Estimated by a model fitted to DFT

ML-predicted r2SCAN+rVV10 predicts that Y₂O₃ (110) on Tm₂O₃ (110) has an interfacial work of separation of 2.92 J m-2.
ML-predicted r2SCAN+rVV10 predicts that I4/mcm Pt3Ge(101) on R-3m SrCN2(01-12) (remark: this method failed a lab check: work of separation) has an interfacial work of separation of 0.9 J m-2.
ML-predicted r2SCAN+rVV10 predicts that Fm-3m Co2MnSi(110) on F-43m GaAs(110) (remark: this method failed a lab check: work of separation) has an interfacial work of separation of 2.21 J m-2.
ML-predicted r2SCAN+rVV10 gives BaF₂ (110) on As₂Se₃ (010) an interfacial work of separation of 0.35 J m-2.
ML-predicted r2SCAN+rVV10 gives Ir₃Si (001) on MgTi₂O₅ (110) (remark: this method failed a lab check: work of separation) an interfacial work of separation of 1.5 J m-2.
ML-predicted r2SCAN+rVV10 predicts that Cs (100) on LaRh₂ (100) has an interfacial work of separation of 0.96 J m-2.
ML-predicted r2SCAN+rVV10 predicts that Ba₂Nb₅O₉ (001) on SrTl (111) has an interfacial work of separation of 1.61 J m-2.
ML-predicted r2SCAN+rVV10 predicts that LaCu₂ (10-11) on LaOF (100) (remark: this method failed a lab check: work of separation) has an interfacial work of separation of 1.25 J m-2.